ML-DD-RSH-CAM with spin-orbit coupling gives monoclinic Cu2SrMgGa2F14 in C2/c an estimated band gap of 9.12 eV. ML-r²SCAN predicts that rhombohedral Tl6Cu3Ni2Te6As5P2 in R3m has an ε_∞ (r2SCAN) of 18.2. ML-r2SCAN on a learned potential's paths predicts that sulfur vacancy (Vac_S) diffusion in hexagonal V6MoS14 in P6_3/m (path: the easiest) has a barrier height for migration of 1.24 eV. ML-r²SCAN predicts that amorphous SiO2/HfO2 with an oxide layer of 50% B and 50% In (remark: a learned potential made the glass; this method failed a lab check; the HfO2 is largely crystalline) has a change in threshold voltage of -0.122 V. ML-r2SCAN+rVV10 with HSE06 band edges predicts that the inverse perovskite Ti3AlN(111)/tetragonal SmSF(001) interface (remark: this method failed a lab check; 4f levels left out) has an n-type SBH of -0.27 eV. ML-r²SCAN gives Ti3SiC2 in contact with AlGaN2(10-10) an interfacial energy γ of -1.11 J/m². ML-r2SCAN+rVV10 with HSE06 band edges predicts that Pd(111)/TiO2-terminated cubic perovskite-structured BaTiO3(001) has an n-type SBH of 0.47 eV. ML-r2SCAN+U and HSE06 gives Au2MoO6 in P-1 a static ε_r of 9.3. ML-r2SCAN with HSE06's shift gives melt-quenched amorphous silicon phosphorus aluminum oxide (Si0.81P0.12Al0.07O2.025) (remark: a learned potential made the glass; this method failed a lab check) an estimated optical band gap E_g from the Tauc plot of 7.68 eV. ML-r2SCAN+rVV10 gives triclinic Y2WO7 in P-1 an estimated band gap of 2.61 eV. ML-r²SCAN gives the a-HfO2–crystalline Hf3VC4 interface, interfacial oxygen 7 nm⁻² (remark: a learned potential made the glass; this method failed a lab check) an effective work function of 3.75 eV. ML-r2SCAN with hybrid band edges gives a-Ti0.6Ga0.4O1.8/4H-SiC (remark: a learned potential made the glass; this method failed a lab check) a conduction-edge offset (Ti0.6Ga0.4O1.8 relative to 4H-SiC) of -0.07 eV. ML-r2SCAN+rVV10 with HSE06 band edges predicts that Pt3Sn(111)/fluorite-structured SrF2(111) has an n-type SBH of 4.11 eV. ML-r2SCAN+U gives tetragonal MgMn3Cr8O16 in P-4m2 (remark: without LO-TO splitting) a highest optical phonon frequency at Γ of 686 cm-1. ML-r²SCAN predicts that tetragonal Ta6CuGeAsS4 in P-4m2 has a Drude plasma frequency of 2.64 eV. ML-r2SCAN+rVV10 predicts that tetragonal Cs2AgNbTe4 in I-42m has an electron band mass of 0.96 m_0.